Rough figures, taken from calculations and perturbed at random.

Property: valence band discontinuity ΔEv (positive if higher in In0.1875Ga0.8125N); system: the interface of InxGa1−xN (x = 0.1875) with InxAl1−xN (x = 0.0625) grown on GaN(0001) (remark: this method failed a lab check: barrier for holes); approximate HSE06+SOC value: 0.85 eV.
At the approximate HSE06+SOC level, the valence band discontinuity ΔEv (positive if higher in Cd0.0625Zn0.9375O) for the interface of CdxZn1−xO (x = 0.0625) with MgxZn1−xO (x = 0.375) grown on GaN(10−10) (remark: this method failed a lab check: barrier for holes) is 0.3 eV.
Here the valence band discontinuity ΔEv (positive if higher in Al0.6875Ga0.3125P) for the interface of AlxGa1−xP (x = 0.6875) with AlxGa1−xP (x = 0.5625) grown on Al0.6875Ga0.3125P(110) is given by approximate HSE06+SOC as about -0.1 eV.
Approximate HSE06+SOC puts the valence band discontinuity ΔEv (positive if higher in Al0.5Ga0.5N) for Al0.5Ga0.5N/In0.25Al0.6875Ga0.0625N on GaN(0001) (remark: this method failed a lab check: barrier for holes) at about 0.01 eV.
Result for the interface of β-Ga2O3 with β-Al0.25In0.25Ga1.5O3 grown on β-Ga2O3(001) (remark: this method failed a lab check: barrier for holes), approximate dielectric-dependent hybrid+SOC level, valence band discontinuity ΔEv (positive if higher in β-Ga2O3): -0.04 eV.
Next is Zn0.5Cd0.5S0.125Se0.125Te0.75/MgS0.4375Te0.5625 on GaSb(001), where approximate HSE06+SOC puts the valence band discontinuity ΔEv (positive if higher in Zn0.5Cd0.5S0.125Se0.125Te0.75) at about 0.7 eV.
The valence band discontinuity ΔEv (positive if higher in LaSc0.75In0.25O3) obtained with approximate dielectric-dependent hybrid+SOC for the interface of LaScxIn1−xO3 (x = 0.75) with SrZrxHf1−xO3 (x = 0.25) grown on LaSc0.75In0.25O3(001) is 0.5 eV.
Result for the interface of Si1−xGex (x = 0.875) with ZnSe grown on Ge(110), approximate HSE06+SOC level, valence band discontinuity ΔEv (positive if higher in Si0.125Ge0.875): 1.40 eV.
Approximate HSE06+SOC predicts the valence band discontinuity ΔEv (positive if higher in In0.3125Al0.6875N) for the interface of InxAl1−xN (x = 0.3125) with InxGa1−xN (x = 0.375) grown on In0.375Ga0.625N(0001) (remark: this method failed a lab check: barrier for holes) to be -0.50 eV.
Within approximate HSE06+SOC, the valence band discontinuity ΔEv (positive if higher in In0.625Ga0.375As) for the interface of InxGa1−xAs (x = 0.625) with GaAs1−xSbx (x = 0.3125) grown on InP(001) comes to -0.1 eV.
For the valence band discontinuity ΔEv (positive if higher in AlAs0.125Sb0.875) of the interface of AlAs1−xSbx (x = 0.875) with AlSb grown on AlSb(001), approximate HSE06+SOC yields 0.15 eV.
Within the approximate HSE06+SOC approximation, the valence band discontinuity ΔEv (positive if higher in GaAs0.9375P0.0625) for the interface of GaAs1−xPx (x = 0.0625) with GaAs1−xPx (x = 0.6875) grown on GaAs0.5P0.5(001) takes the value 0.3 eV.
Approximate HSE06+SOC valence band discontinuity ΔEv (positive if higher in GaAs0.5625Sb0.4375) for the interface of GaAs1−xSbx (x = 0.4375) with ZnS1−xTex (x = 0.5625) grown on GaAs0.5625Sb0.4375(110): 0.97 eV.
The approximate HSE06+SOC value of the valence band discontinuity ΔEv (positive if higher in Cd0.125Mg0.875Se) for the interface of CdxMg1−xSe (x = 0.125) with InAs0.5P0.25Sb0.25 grown on InAs(110) is about -1.82 eV.
The approximate HSE06+SOC result for the valence band discontinuity ΔEv (positive if higher in AlSb) of AlSb/Hg0.1875Zn0.8125Te on AlSb(110) is 0.2 eV.
With the approximate HSE06+SOC functional, the valence band discontinuity ΔEv (positive if higher in Si0.8125Ge0.1875) for the interface of Si1−xGex (x = 0.1875) with Ge grown on Si0.8125Ge0.1875(001) works out to -1.16 eV.
When KTaO3/Ba0.5Sr0.5Hf0.75Ti0.25O3 on KTaO3(001) is treated with approximate dielectric-dependent hybrid+SOC, the valence band discontinuity ΔEv (positive if higher in KTaO3) is 0.1 eV.
